Estimated by a model fitted to DFT

When Y_Si–Sn_Si in beta-Si3N4 is calculated with estimated HSE06, the pairing energy (Sn_Si^- + Y_Si^- → (Sn_Si-Y_Si)^2-, positive means attraction) is -0.33 eV.
When W_Zn–Ca_Zn in cubic ZnSe is calculated with ML-HSE06, the pairing energy (neutral pair from neutral constituents, positive means attraction) is 0.14 eV.
When C on O's site next to F on O's site in rutile SnO2 (P42/mnm) is calculated with ML-HSE06, the pairing energy (E_F at the CBM, positive means attraction) is 0.72 eV.
When Se on As's site next to interstitial O in cubic BAs (F-43m) is calculated with ML-estimated HSE06, the pairing energy (Se_As^- + O_i^0 → (Se_As-O_i)^-, positive means attraction) is 0.33 eV.
We ran ML-predicted HSE06 on Sc_Hf–As_Hf in m-HfO2 and found that its pairing energy (As_Hf^- + Sc_Hf^- → (As_Hf-Sc_Hf)^2-, positive means attraction) is -0.05 eV.
When Fe on In's site next to Ge on Ga's site in CuAu-I ordered InGaAs2 (P-4m2) (an ordered alloy) is calculated with surrogate HSE06, the pairing energy (neutral pair from neutral constituents, positive means attraction) is 0.52 eV.
When Li on Al's site next to P on Al's site in wurtzite AlN (P63mc) is calculated with estimated HSE06, the pairing energy (Li_Al^- + P_Al^2+ → (Li_Al-P_Al)^+, positive means attraction) is 1.54 eV.
We ran surrogate HSE06 on Mo on Zn's site next to a vacancy of O in wurtzite ZnO (P63mc) and found that its pairing energy (Mo_Zn^+ + V_O^0 → (Mo_Zn-V_O)^+, positive means attraction) is 0.37 eV.
We ran surrogate HSE06 on Ba on Hf's site next to Zn on Si's site in HfSiO4 (I41/amd) and found that its pairing energy (Ba_Hf^2- + Zn_Si^- → (Ba_Hf-Zn_Si)^3-, positive means attraction) is -0.18 eV.
When vanadium (V, which isn't a vacancy) on Si's site next to Zn on C's site in 3C-SiC (F-43m) is calculated with ML-estimated HSE06, the pairing energy (vanadium_Si^+ + Zn_C^+ → (vanadium_Si-Zn_C)^2+, positive means attraction) is 0.77 eV.
We ran surrogate HSE06 on Ge_i–P_Ge in diamond-cubic Ge and found that its pairing energy (neutral pair from neutral constituents, positive means attraction) is 0.8 eV.
When F on O's site next to a vacancy of Mg in MgO (Fm-3m) is calculated with ML-estimated HSE06, the pairing energy (F_O^+ + V_Mg^0 → (F_O-V_Mg)^+, positive means attraction) is 0.62 eV.
When Ti_B–Ga_B in h-BN is calculated with surrogate HSE06, the pairing energy (Ga_B^0 + Ti_B^- → (Ga_B-Ti_B)^-, positive means attraction) is 0.63 eV.
We ran estimated HSE06 on P_Ga–C_O in β-Ga2O3 (C2/m) and found that its pairing energy (C_O^- + P_Ga^2+ → (C_O-P_Ga)^+, positive means attraction) is 1.8 eV.
When I_O–F_O in rhombohedral LaAlO3 (R-3c) is calculated with ML-estimated HSE06, the pairing energy (E_F at the CBM, positive means attraction) is 0.36 eV.
We ran estimated HSE06 on Ca_Al–Be_Al in α-Al2O3 and found that its pairing energy (E_F at the VBM, positive means attraction) is 0.27 eV.